Machine-learning estimates, not calculations

We ran ML-HSE06 on a substitutional Li impurity at the Zn site next to a substitutional Ti impurity at the Zn site in InGaZnO4 in P2/m, no. 10 (alloy with ordered site occupancy) and found that its binding energy (positive if they attract) (Li_Zn(-1) + Ti_Zn(+2) → Li_Zn–Ti_Zn(+1)) is 0.88 eV. We ran surrogate HSE06 on a substitutional Zr impurity at the B site next to a B vacancy in BN in F-43m, no. 216 (remark: shallow levels aren't counted) and found that its transition level above valence band (-1/-2) is 3.19 eV. When interstitial Pt (Pt_i) diffusion in wurtzite AlN in P6_3mc, no. 186 (2+ charge state) is calculated with ML-predicted r2SCAN, the migration barrier is 1.6 eV. We ran ML-estimated HSE06 on a substitutional Mo impurity at the Hf site next to a substitutional Mo impurity at the Si site in zircon-type HfSiO4 and found that its binding energy (positive if they attract) (Mo_Hf(-1) + Mo_Si(-1) → Mo_Hf–Mo_Si(-2)) is 0.84 eV. When Ga on P's site next to interstitial H in zinc-blende InP in F-43m is calculated with ML-HSE06, the binding energy (positive if they attract) (Fermi level at the conduction band's bottom) is 1.32 eV. We ran ML-estimated HSE06 on interstitial Ta (Ta_i) diffusion in 4H-SiC in P6_3mc, no. 186 (4+ charge state) and found that its migration barrier is 2.24 eV. When vacancy-assisted diffusion of substitutional Re on Sn sites in rutile SnO2 in P4_2/mnm, no. 136 (1- charge state) is calculated with ML-estimated HSE06, the migration barrier is 3.94 eV. When a substitutional Be impurity at the Al site next to H at an interstitial site in sapphire (Al2O3) is calculated with ML-HSE06, the binding energy (positive if they attract) (between neutral defects) is 6.12 eV.